Calculated results with some random noise added

Q: What does approximate DFT-HSE06 give for a silicon–titanium defect pair (SiHf–TiHf) in baddeleyite-type HfO2?
A: The transition level above valence band (+1/0) is 1.24 eV.